Neural-network predictions (not calculations)

When amorphous Si–B–Al–O (18.2 at.% Si, 10.2 at.% B, 8 at.% Al and 63.6 at.% O) is calculated with ML-r²SCAN (remark: a learned potential made the glass), the DC dielectric constant is 4.23. When the (001) surface of Cu2HfO3 (P4/nmm) is calculated with ML-r²SCAN, the VBM depth below vacuum is 5.00 eV. We ran ML-r²SCAN on a LiAgPd$_2$F$_6$(01-12) slab (#146) (from the bulk band edges) and found that its VBM depth below vacuum is 6.41 eV. We ran ML-r²SCAN on La7ThCu4As14Au8 (Cmcm) and found that its bulk modulus K is 93 GPa.